Machine-learning estimates, not calculations

Q: What does ML-predicted HSE06 give for an O self-interstitial next to Na incorporated on the Hf sublattice in monoclinic HfO₂ (remark: shallow levels aren't counted)?
A: The ε(-1/0) − E_v is 1.19 eV.